Neural-network predictions for real and hypothetical materials:

ML-HSE06 run on Mg6NbTa2 (space group #136) finished: formation energy per atom = 0.13 eV/atom